Estimates, from a fitted model

For each compound: ML-estimated Debye temperature [K]; ML-estimated melting temperature [K]; ML-estimated Young's modulus [GPa]
Sn5Eu: 180 804 52
Ca0.1Eu0.9AgP: 240 1410 88
GdInAs: 210 1493 75
TbRu2Pb2: 190 1568 101
SmPd2Si (Fm-3m, no. 225): 220 1626 91
NbGeS2: 320 1380 104
BaN3: 240 1013 41.8
LaGeOs (P-62m): 240 1891 118
LuBe4Au: 430 1856 207
BaAg2SnO4 (P3_1, no. 144): 240 1299 63
Re7Mn3: 390 2411 368
LiSi3FeH12C7: 430 570 35.1
CaCr2As2: 270 1530 78
TbGePt2: 250 1816 153
Ti3Al0.77Ga0.23: 470 1743 148
YIn2Co2: 270 1372 107
MoPt3: 310 1954 322
LaPtC2: 340 1992 167
Ir0.348Ru0.232Rh0.36Se2: 270 1423 139
BaGa2Te4: 170 1198 36.7
Cs3Ca3ZrBiSb5: 160 1251 33.7
Li3HoSb2: 300 1441 80
Cs5GeSb3: 110 842 16.3
Ce2PbRh2: 180 1429 77
La3Be6N7: 600 2051 244
Cs3TbBe3SbP3: 220 1419 48.1
OsF4: 220 590 43.3
Pd5Au: 260 1621 137
Ba3Fe2Br2O4: 260 1515 72
TmPRu (Pnma): 330 2086 196
Ho3S4: 280 2074 104
Mg4Ru7As6: 330 1553 173